README: all listed values are machine-learned estimates of what the stated method would give and should not be cited as calculations or measurements. Some random noise has been added.

Note on an interstitial Na atom sitting between the TiAl (L10) film and the Si(001) surface (remark: an idealized interface): bulk-to-interface segregation energy with ML-predicted r2SCAN is -0.7 eV.
The ML-predicted r2SCAN segregation energy (dopant energy at the best interface site minus that inside the semiconductor) for As on the Si sublattice at the Si(111) face beneath a layer of NiGe (remark: an idealized interface) is -0.5 eV.
The interfacial segregation energy obtained with ML-predicted r2SCAN for one Pd atom in an interstitial position sitting between the IrSi film and the SiGe(110) surface (remark: an idealized interface) is about -1.3 eV.
When an interstitial S atom at the plane of contact between WSi2 and Si(001) (remark: an idealized interface) is treated with ML-predicted r2SCAN, the segregation energy (minimum dopant energy over interface sites minus its energy within the semiconductor) is about -2.9 eV.
Using ML-predicted r2SCAN, we find that the segregation energy (minimum dopant energy over interface sites minus its energy within the semiconductor) for N at a site normally held by Si at the junction of Au and Si(111) (remark: an idealized interface) is -1.6 eV.
For a system consisting of the Li_i defect at the boundary between Si(110) and a film of YZn (remark: an idealized interface), the ML-predicted r2SCAN minimum segregation energy (interface minus semiconductor interior, at the most favourable site) is -0.3 eV.
The entry for an interstitial Li atom placed at the Mo-on-Si(111) interface (remark: an idealized interface) records the ML-predicted r2SCAN interfacial segregation energy (energy at the preferred interface site, taking the semiconductor interior as zero) as about -0.82 eV.
Entry for In on the Si sublattice at the plane of contact between Ta2Co and Si(001) (remark: an idealized interface): ML-predicted r2SCAN interface segregation energy = about -1.49 eV.
For a system consisting of a substitutional Al atom at the interface that SiGe3(001) forms with amorphous Hf0.7Ga0.3O1.85 (remark: an idealized interface; a learned potential made the glass), the ML-predicted r2SCAN dopant segregation energy (best interface site relative to the semiconductor interior, negative if the interface is preferred) is -0.3 eV.
The ML-predicted r2SCAN result for the segregation energy per atom (most stable interface position minus a position inside the semiconductor) of a substitutional B atom at the boundary between Si(110) and a film of V (bcc) (remark: an idealized interface) is -1.6 eV.
Entry for N at an interstitial site at the buried interface of TaNi2Ga-covered Si(110) (remark: an idealized interface): ML-predicted r2SCAN segregation energy (best interface site versus semiconductor bulk, negative values favour pile-up) = -1.78 eV.
Q: What is the ML-predicted r2SCAN interfacial dopant segregation energy for a substitutional Be atom at the boundary between Si(110) and a film of HfGe (remark: an idealized interface)? A: about -2.5 eV.
Our ML-predicted r2SCAN estimate of the segregation energy (energy change on moving the dopant from inside the semiconductor to its most stable interface site) for amorphous Al0.8Y0.2O1.5 on Ge(001) with the Ga-on-Ge substitution at the interface (remark: an idealized interface; a learned potential made the glass) is -1.01 eV.
The ML-predicted r2SCAN segregation energy for S substituting for Si at the Si(110) face beneath a layer of RhO2 (remark: an idealized interface) is -4.0 eV.
The ML-predicted r2SCAN prediction for the segregation energy (negative when the best interface site is more stable than a site inside the semiconductor) of the RhSi/Ge(001) interface with a single Mn interstitial (remark: an idealized interface) is about -1.90 eV.
Method: ML-predicted r2SCAN; property: interfacial dopant segregation energy; structure: RhIn on Si(001) with the S_i defect at the interface (remark: an idealized interface); value: -2.70 eV.
